Estimates, from a fitted model

For each compound: ML-estimated highest optical phonon frequency [cm⁻¹]; ML-estimated atomic volume [Å³]; ML-estimated room-temperature thermal conductivity [W/(cm K)]
Fm-3m Lu0.8Ce0.2H1.96Se0.02 1319, 11.36, 0.266
Eu2As3In2 206, 27.2, 0.0181
As0.0637N0.8463Te2 644, 26.0, 0.0146
Sc1.2Lu0.8SiO5 1024, 12.02, 0.0437
Mn3As2H24C12S6 2664, 11.86, 0.0234
P21/c CeSbO4 750, 13.85, 0.0403
La3Mg2P6 369, 22.8, 0.0204
SbS 302, 25.5, 0.0144
Zn(LiO)2 634, 9.70, 0.078
Hf3Ta4Co6O22 847, 11.27, 0.0247
ScMnSe3 263, 22.4, 0.0210
TbFeS3 361, 19.16, 0.0171
Au0.05Hg7.45As4Cl6 286, 25.7, 0.0057
TiV4Pd6O18 891, 12.87, 0.0338
Ba2CaMo0.06W0.94O6 846, 14.78, 0.0243
PrCr0.53Fe0.47O3 689, 11.76, 0.0394
SrPb0.95Fe0.05SiO4 975, 15.35, 0.0161
CsNa3MgH6 1125, 15.68, 0.0191
Y3Al5N12 971, 11.24, 0.078
NdGa3B4S12 890, 19.44, 0.0160
CrPSe4 486, 23.1, 0.0329
NCl3 995, 25.0, 0.0158
KGeBr3 227, 33.4, 0.0052
Ho(PdO)2 556, 13.49, 0.184
Cs3SbTe3 170, 47.7, 0.00489
K(RuSi3)4 489, 14.97, 0.083
K2NaSc0.98Cr0.02F6 524, 15.12, 0.0237
K0.98Ca0.03FeMn0.02Zn0.01S1.97 408, 24.8, 0.0320
Zr2AgF9 653, 14.62, 0.0104
CaSm2CoS5 363, 20.9, 0.0121
P21/m K2CaH2Se2O9 1644, 14.21, 0.0131
AgAs4BrO6 768, 16.80, 0.0149